Crystal & Space group & Theory & Result \\
\hline
LaMg$_{3}$BAs$_{4}$ & Pnma & ML-r2SCAN & vibrational free energy F$_{vib}$ at T = 100 K 36 meV/atom \\
intermetallic BaCa$_{3}$Bi$_{4}$Au$_{16}$ & Ibam & ML-r2SCAN & Fermi-level density of states 0.32 per eV per atom \\
Al$_{4}$Te$_{4}$SeS & I4$_{1}$22 & ML-r²SCAN+rVV10 shifted to the HSE06 gap & refractive index n (λ = 589 nm) 2.7 \\
silver bromide AgBr$_{7}$ & P$\bar{1}$ & ML-r²SCAN+rVV10 shifted to the HSE06 gap & ideal solar cell efficiency for a 0.5 μm thick absorber with direct absorption only 22 % \\
CaTi$_{4}$Zn$_{6}$Si$_{4}$Ni$_{7}$ & R$\bar{3}$m & ML-r2SCAN & DOS(E$_{F}$) (with SOC) 0.41 per eV per atom \\
intermetallic Nb$_{2}$ZnGa$_{3}$ & Cmmm & ML-r2SCAN & average interband ε₂ between 800 and 2500 nm 23 \\
LaAu5 & P6/mmm & ML-r2SCAN & vibrational free energy F$_{vib}$ at T = 50 K 13 meV/atom \\
MnCo3 & P6/m & ML-r2SCAN & volume-normalized absorption cross section of a small nanosphere in water (700–1350 nm) 4.5 μm²/μm³ \\